Formula	Space group	Case	Theory	Remark	Result
Te7B3	P63mc	(11-21) surface	ML-r2SCAN	-	surface energy 0.15 J/m²
NiSi2 on AlGaN2(0001)	-	-	ML-r2SCAN	-	interface energy 1.16 J/m²
triclinic FeCoP2	P1, triclinic	-	ML-r2SCAN	-	shear modulus 140 GPa
HgCrBr3	R-3	-	ML-r²SCAN+U and HSE06	-	static dielectric constant 8.4
amorphous Co70Zr18Nb12 (at.%)	-	-	ML-r2SCAN	a learned potential made the glass	formation energy -0.01 eV/atom
Sr3Ni2O7	I4/mmm	-	ML-HSE06	-	estimated band gap 0.00 eV
AgLiHgTiS4	P21	-	ML-r²SCAN+rVV10	-	mean lattice thermal conductivity with one isotope of each element at 300 K by the Boltzmann equation in r2SCAN 0.53 W/(m K)
amorphous (Al2O3)0.58(Bi2O3)0.35(Ta2O5)0.07	-	-	ML-r²SCAN with HSE06's shift	a learned potential made the glass; this method failed a lab check	estimated Tauc gap 3.93 eV
P42/mnm RuO2(110) on P-3m1 HfSe2(0001)	-	-	ML-r²SCAN+rVV10 with HSE06 band edges	this method failed a lab check	electron barrier 0.67 eV
cubic YRh2(100)/monoclinic Y2Si2O7(110) junction	-	-	ML-r²SCAN+rVV10	this method failed a lab check	work of separation 1.55 J/m²
BaSiHBrF3	Cmcm	-	ML-r2SCAN	-	formation energy -2.68 eV per atom
monoclinic SrBiO3	C2/c, monoclinic	-	ML-r2SCAN	-	bulk modulus 109 GPa